Surrogate-model predictions for possibly hypothetical materials (not calculations):

At the ML-r2SCAN+U level, BiRuF$_{6}$ (P-1, No. 2) shows a hydrostatic bulk modulus of 26 GPa. According to ML-r2SCAN+rVV10, C10H12Cl2CuW4O2 (P-1) has a hydrostatic bulk modulus of 20 GPa.